* NaTi2Bi2AsSe10 in Pm: ML-r2SCAN+rVV10 modulus of rigidity 14.6 GPa